Surrogate-model predictions

* rhombohedral Ti8C5 (01-12)/pyrite-type platinum diarsenide (100) stack: ML-r²SCAN+rVV10 (remark: this method failed a lab check: work of separation) separation work 2.56 J/m^2
* P3121 Te(10-10) on Pnma ThSe2(100): ML-r²SCAN+rVV10 separation work 0.21 J/m^2
* I41/amd Sn(110) on I4/mmm Pa(110): ML-r²SCAN+rVV10 separation work 2.29 J/m^2
* CuAu(101) on BaF2(110) (fluorite structure): ML-r²SCAN+rVV10 (remark: this method failed a lab check: a work of adhesion's change between two substrates) ideal work of separation (W_sep) 0.44 J/m^2
* Pnma Cr3C2(001) on Pm-3m ScRh3(100): ML-r²SCAN+rVV10 separation work 5.64 J/m^2
* α-W (110)/rutile cobalt(II) fluoride (110) stack: ML-r²SCAN+rVV10 (remark: this method failed a lab check: work of separation) separation work 1.23 J/m^2
* rhombohedral Zr3O (10-11)/hexagonal SrPd5 (10-10) stack: ML-r²SCAN+rVV10 separation work 4.81 J/m^2
* tetragonal Ir3Si (110)/orthorhombic SrCaGe (001) stack: ML-r²SCAN+rVV10 (remark: this method failed a lab check: work of separation) separation work 3.1 J/m^2